Calculated results with some random noise added

With approximate HSE06, we obtain for the Al_Ga-Be_Ga pair in β-Ga2O3 a location of ε(0/-1) above the valence band edge of 1.04 eV.

With approximate HSE06, we obtain for Li on the Zn site next to a V_Ga vacancy in crystalline InGaZnO4, with Ga and Zn ordered in rows (remark: Li_Zn–v_Ga(-3) can rearrange into a lower defect; Li_Zn–v_Ga(-4) can rearrange into a lower defect; Li_Zn–v_Ga(-4) may not be converged; Li_Zn–v_Ga can rearrange into a lower defect) a transition level above valence band (-3/-4) of 2.89 eV.

With approximate HSE06, we obtain for a complex of B on the Al site and Zr substituting for Al in wurtzite AlN a E(+1/0) − E_VBM of 3.98 eV.

Calculations on a complex of vanadium incorporated on the Si sublattice and a C vacancy in 4H-SiC with approximate HSE06 yield a (-/0) level relative to the valence band maximum of 1.83 eV.